Output of a DFT surrogate for possibly hypothetical materials (not simulated directly):

| formula | symmetry | case | theory | work function [eV] |
|---|---|---|---|---|
| Al1 S3 Y4(011̄8) surface | R3̄m, rhombohedral | - | ML-r2SCAN meta-GGA | 2.97 |
| P1 Ti3(100) surface | I4̄, tetragonal | - | ML-r2SCAN meta-GGA | 3.55 |
| As1 Nb3 Si5(201) surface | C2, monoclinic | - | ML-r2SCAN+rVV10 | 4.46 |
| Ag2 Fe1(100) surface | Fd3̄m, cubic | - | ML-r2SCAN meta-GGA | 4.19 |
| Sc1 Zr3(112̄0) surface | P6₃/mmc, hexagonal | - | ML-r2SCAN meta-GGA | 3.24 |
| Ni2 Ru1 Y1(110) surface | Fm3̄m, cubic | - | ML-r2SCAN meta-GGA | 3.37 |
| Au3 Hf2 Ir3 Ti1(130) surface | Cmcm, orthorhombic | - | ML-r2SCAN meta-GGA | 4.42 |
| TaRu2Be | Fm-3m | (110) surface | ML-r2SCAN meta-GGA | 4.69 |